## CoSn$_{2}$ on GaN(10$\bar{1}$0)
ML-r2SCAN with HSE06 band edges results
remark: this method failed a lab check
electron barrier: 1.15 eV

## TaGe$_{2}$ on AlN(10$\bar{1}$0)
ML-r2SCAN with HSE06 band edges results
remark: this method failed a lab check
electron barrier: 2.36 eV